Estimated by a model fitted to DFT

Fm-3m Au(110) covered by Fm-3m Ag(111) by ML-r2SCAN+rVV10 => work of separation 2.25 J/m²